Estimates, from a fitted model

For each compound: ML-estimated band gap [eV]; ML-estimated formation enthalpy [eV/atom]; ML-estimated compression modulus [GPa]; ML-estimated characteristic Debye temperature [K]
In₀.₅P₀.₈Ga₀.₅As₀.₂ is 1.8, -0.42, 75, 339
RbCdInSe₃ (P2₁/c) is 2.2, -0.94, 21.8, 156
BaNa₄B₆O₂ is 2.1, -0.99, 61, 501
Ru₀.₇₅Ti₀.₂₅Se₂ is 0.50, -0.65, 92, 288
FeHF2 is 3.6, -1.85, 45.5, 366
PrSi₀.₂₇C₅.₇₃N₉ is 4.3, -0.05, 35.7, 334
Zn₀.₉₈Cu₁.₉₇Ge₀.₀₇₂Si₀.₉₃Sn₀.₀₁₈Se₄ is 2.0, -0.51, 73, 272
Ca₂LuBiO₆ is 2.8, -2.74, 138, 418
Ca₂SmTaO₆ is 4.5, -3.48, 145, 453
CuBr₁.₉Cl₀.₁ is 1.6, -0.49, 13.2, 141
SrRbBO₃ is 5.7, -2.83, 58, 311
CsPbBr0.5Cl2.5 is 2.8, -1.63, 18.9, 143
NaTm₃P₂S₁₀ (I4₁/a) is 2.8, -1.42, 51, 281
Pb4RhO(BO3)3 is 2.2, -1.81, 59, 260
GaAs₀.₀₇P₀.₉₃ is 2.2, -0.51, 85, 435
Cs₄Fe₄Si₁₉ is 0.8, -0.16, 64, 370
Rb₀.₈₅Cs₀.₁₅PbCO₃F is 4.2, -1.88, 36.5, 231
Na₀.₉₇Rb₀.₀₃TcO₄ is 3.4, -1.68, 25.8, 277
Ta₀.₂P₀.₈CoTe₂ is 0.45, -0.28, 54, 239
BaYCuS3 is 2.4, -1.96, 58, 286
Tm₂PbS₅ is 1.5, -1.59, 63, 235
NaAsN₂ is 3.9, -0.19, 91, 524
ZnGaSbS is 1.3, -0.53, 65, 287
SnO1.2S0.8 is 2.6, -1.33, 69, 334
CaNd2O4 is 5.0, -3.58, 113, 401
Lu₀.₉₉Eu₀.₀₁PO₄ is 8.7, -3.40, 172, 490
MnCoNO is 1.0, -0.87, 151, 429
TlAgB₂S₄ is 2.4, -0.42, 31.3, 196
Cs6H4Te is 3.3, -0.56, 9.1, 115
RuS₁.₅O₀.₅ (Pa3̄) is 1.4, -0.79, 202, 530
ZnIn₈Se₁₃ is 1.7, -0.66, 37.2, 192
ordered Sn₀.₅Ge₀.₅S₂ is 3.1, -0.46, 19.3, 217